Machine-learning estimates, not calculations

Compound  Theory  Remark  Work of separation [J/m²]
WTe<sub>2</sub>(001)/Na<sub>3</sub>OCl(110)  ML-r2SCAN+rVV10  this method failed a lab check: work of separation  0.42
InBO<sub>3</sub>(10-11)/KYS<sub>2</sub>(10-14)  ML-r2SCAN+rVV10  -  0.92
Ni<sub>3</sub>Si(110)/Sn(100)  ML-r2SCAN+rVV10  -  3.12
LaPt<sub>2</sub>(100)/ZnTe(100)  ML-r2SCAN+rVV10  this method failed a lab check: work of separation  1.85
YCu<sub>5</sub>(0001)/TiAl<sub>3</sub>(101)  ML-r2SCAN+rVV10  -  3.27
Pt<sub>3</sub>Si(11-1)/TmMg(110)  ML-r2SCAN+rVV10  -  4.11
R-3m KTbS2(10-14) on P-3m1 CaMg2As2(10-11)  ML-r2SCAN+rVV10  -  0.73
P-3m1 TiTe2(0001) on P-3m1 NiTe2(0001)  ML-r2SCAN+rVV10  -  0.45
Cu(110)/Si<sub>3</sub>Ge(112) [diamond structure (110)]  ML-r2SCAN+rVV10  this method failed a lab check: work of separation  2.77
BaPd(010)/RbAlF<sub>4</sub>(001)  ML-r2SCAN+rVV10  this method failed a lab check: work of separation  0.16
P6/mmm YSi2(10-10) on P63/mmc MnAs(10-10)  ML-r2SCAN+rVV10  -  1.5
Ir<sub>4</sub>Si<sub>5</sub>(10-1)/Mg(10-10)  ML-r2SCAN+rVV10  -  2.19
Fm-3m Rh(100) on P63/mmc Ti2GaC(0001)  ML-r2SCAN+rVV10  -  6.42
LaCd(110)/KPrTe<sub>2</sub>(10-14)  ML-r2SCAN+rVV10  this method failed a lab check: work of separation  0.84
BAs(100)/Zr<sub>3</sub>GeO<sub>8</sub>(001)  ML-r2SCAN+rVV10  -  2.01
Mo(110)/K<sub>2</sub>PdCl<sub>4</sub>(100)  ML-r2SCAN+rVV10  this method failed a lab check: work of separation  0.98
TiSb<sub>2</sub>(112)/Mo<sub>2</sub>GaC(0001)  ML-r2SCAN+rVV10  -  3.49
C2/m TiO(20-1) on P42/mnm MgH2(110)  ML-r2SCAN+rVV10  this method failed a lab check: work of separation  1.05
PdGe(011)/CrB(010)  ML-r2SCAN+rVV10  -  2.91
SiB<sub>3</sub>(110)/LaScO<sub>3</sub>(001)  ML-r2SCAN+rVV10  -  2.16
P63/mmc Ti3Al(0001) on P63/mmc WB2(0001)  ML-r2SCAN+rVV10  -  6.35
c-BN(110)/ZnAs(100)  ML-r2SCAN+rVV10  -  0.45
PdAs<sub>2</sub>(100)/Sc<sub>4</sub>C<sub>3</sub>(110)  ML-r2SCAN+rVV10  this method failed a lab check: work of separation  2.78
NiAs(10-10)/AgGaSe<sub>2</sub>(101)  ML-r2SCAN+rVV10  this method failed a lab check: work of separation  0.64
interface between Tl(0001) and scheelite-type PbWO<sub>4</sub>(001)  ML-r2SCAN+rVV10  this method failed a lab check: a work of adhesion's change between two substrates  0.51
CuSe<sub>2</sub>(001)/TaP(101)  ML-r2SCAN+rVV10  -  2.94
Cu<sub>3</sub>Au(100)/Ir<sub>3</sub>Ge<sub>7</sub>(100)  ML-r2SCAN+rVV10  -  2.77
P6/mmm YB2(10-11) on F-43m LiAlGe(110)  ML-r2SCAN+rVV10  this method failed a lab check: work of separation  1.82
V(110)/Nb<sub>3</sub>Te(110)  ML-r2SCAN+rVV10  -  4.93
P6/mmm YGa2(11-20) on Fm-3m PbS(111)  ML-r2SCAN+rVV10  this method failed a lab check: work of separation  1.12
Mg(0001)/BaAg<sub>2</sub>(011)  ML-r2SCAN+rVV10  -  1.08
Ti<sub>3</sub>AlC(100)/TiSb<sub>2</sub>(110)  ML-r2SCAN+rVV10  -  2.48